Estimated by a model fitted to DFT

cubic LaZn (110) on top of orthorhombic zinc silicon nitride (010) was studied in estimated r2SCAN+rVV10 (remark: this method failed a lab check: work of separation), where its work of separation (WoS) equals 2.26 J/m^2.
hexagonal Ti2AlN (0001) on top of cubic cadmium sulfide (110) was studied in estimated r2SCAN+rVV10 (remark: this method failed a lab check: work of separation), where its work of separation (WoS) equals 2.83 J/m^2.
Pm-3m SrHg(110) on Fm-3m Rb2S(111) was studied in estimated r2SCAN+rVV10 (remark: this method failed a lab check: work of separation), where its work of separation (WoS) equals 0.34 J/m^2.
hexagonal rhenium (10-10) on top of cubic VRh3 (110) was studied in estimated r2SCAN+rVV10, where its work of separation (WoS) equals 5.06 J/m^2.